Machine-learning estimates, not calculations

Crystal	Space group	System	Theory	Remark	Result
Ir	-	diffusing B interstitials, fcc	ML-r2SCAN	-	rate-limiting migration barrier 1.31 eV
zinc-blende GaP	-	carbon at a phosphorus site paired with zinc in place of one gallium atom	ML-HSE06	shallow levels aren't counted	thermodynamic -1/-2 level above the valence band 0.34 eV
α-Al2O3	-	complex of Ag replacing an Al atom and a F_i interstitial	ML-predicted HSE06	-	binding energy of the complex formed via Ag_Al(-1) + F_i(-1) → Ag_Al–F_i(-2) 0.47 eV
Si-I	-	Ge_Si-O_Si pair	estimated HSE06	shallow levels aren't counted	+1/0 level below the conduction band minimum 0.65 eV
wurtzite AlN	-	complex of Ti replacing an Al atom and a Co_i interstitial	surrogate HSE06	-	binding energy (positive if they attract) (between neutral defects) 1.15 eV
bixbyite In2O3	-	Zr on In's site next to interstitial Ni	estimated HSE06	-	binding energy associated with Zr_In(+1) + Ni_i(0) → Zr_In–Ni_i(+1) 0.05 eV
zinc-blende CdTe	F-43m	extra, interstitial chromium atom beside iodine on the tellurium site	ML-estimated HSE06	-	neutral complex dissociation energy 0.23 eV
Ge	-	substitutional silicon atom neighboring vanadium at an interstitial site	ML-predicted HSE06 hybrid DFT	-	pairing energy (positive if bound) for Si_Ge[0] + vanadiumᵢ[+1] ⇌ (Si_Ge–vanadiumᵢ)[+1] 0.12 eV